Formula & Space group & Case & Method & Result \\
\hline
Th4Ti6Al3Sb2C5 & P63/mmc & (10-10) surface & ML-RPBE & *CO adsorption energy ΔE from RPBE -1.54 eV \\
Mg$_{2}$GaSc$_{3}$S$_{8}$ & R$\bar{3}$m & (0001) face & an ML model of the study of adsorption in HSE06 (starting from r²SCAN's structures) & O adsorption energy (HSE06) 1.57 eV \\
CsSbCl4 & C2/m & (20-1) surface & ML-DFT-r2SCAN & O adsorption energy (r2SCAN) 2.22 eV \\
Nb$_{5}$MoC$_{3}$ & Fmm2 & (010) face & ML-DFT-r2SCAN & H adsorption energy (r2SCAN) -1.19 eV \\